Values estimated by a neural network for materials that may not exist (not simulated directly):

Task: estimate the ML-hybrid DFT (HSE06) result for La8Cd8Os7WO40 (F222).
Answer: predicted E_gap 1.88 eV

Task: estimate the ML-hybrid DFT (HSE06) result for the potassium strontium iodide KSr2I5 (Cmcm).
Answer: predicted E_gap 4.74 eV

Q: What does ML-hybrid DFT (HSE06) give for Ba2GeO3 (P213)?
A: The predicted E_gap is 3.63 eV.

Task: estimate the ML-DD-r²SCANH with spin-orbit coupling result for the calcium chromium tin oxide Ca3CrSnO7 (R-3).
Answer: predicted E_gap 2.82 eV

Q: What does ML-hybrid DFT (HSE06) give for Ba6CaMg2Cl18 (P21/c)?
A: The predicted E_gap is 6.65 eV.

Task: estimate the ML-hybrid DFT (HSE06) result for BeMoP2O7 (P21).
Answer: predicted E_gap 3.63 eV

Q: What does ML-hybrid DFT (HSE06) give for Zn3PtO5 (Pmma)?
A: The predicted E_gap is 2.42 eV.

Task: estimate the ML-hybrid DFT (HSE06) result for Y11Ta3Te12S12 (P1).
Answer: predicted E_gap 0.79 eV

Q: What does ML-hybrid DFT (HSE06) give for Mg3Al16Zn3Cd2O32 (Cc)?
A: The predicted E_gap is 5.09 eV.

Task: estimate the ML-hybrid DFT (HSE06) result for GeSi15C16 (Pm).
Answer: predicted E_gap 3.10 eV

Q: What does ML-GW (G₀W₀@r²SCAN) give for YTmTeO6 (P321) (remark: 4f levels left out)?
A: The predicted E_gap is 5.98 eV.

Task: estimate the ML-hybrid DFT (HSE06) result for K2ZrZnCdS5 (C2/m).
Answer: predicted E_gap 1.96 eV

Q: What does ML-hybrid DFT (HSE06) give for the scandium gallium sulfide Sc3GaS6 (R3)?
A: The predicted E_gap is 2.17 eV.

Task: estimate the ML-hybrid DFT (HSE06) result for the Rh-Pt-Zn-Sn compound RhPtZnSn (F-43m).
Answer: predicted E_gap 0.00 eV

Task: estimate the ML-hybrid DFT (HSE06) result for the lithium gadolinium copper oxide LiGd2Cu2O8 (P-1).
Answer: predicted E_gap 1.36 eV

Q: What does ML-hybrid DFT (HSE06) give for H20C20Br3ClO4 (Cc)?
A: The predicted E_gap is 4.10 eV.